largely disordered HfPt electrode on Al2O3 by ML-r2SCAN (remark: a learned potential made the glass) -> work of separation with slabs frozen at the interface geometry 3.83 J m⁻²
ZrTe2/monolayer WS2 junction by ML-r2SCAN+rVV10 -> unrelaxed interfacial cleavage energy 0.27 J m⁻²
SrCaGa3Ni11Ir4 [I4mm], (103) surface by ML-r2SCAN -> WF 3.90 eV
calcium arsenate [P-1, triclinic] by ML-r2SCAN -> hole effective mass mh* 7.9 mₑ
W2Fe2GaSb [I-42d] by ML-HSE06 -> estimated energy band gap 0.81 eV
KRbSrN2O9 [C2, monoclinic] by ML-GW (G₀W₀@r2SCAN) -> estimated energy band gap 6.05 eV
Ba2Nb5O9 (001) (P4/mmm)/TeO3 (11-20) (R-3c) interface by ML-r2SCAN+rVV10 (remark: this method failed a lab check) -> work per unit area to separate the interface into two free surfaces 3.54 J m⁻²
TiTa4B10 [Cmmm, orthorhombic] by ML-r2SCAN -> ħω_p 6.78 eV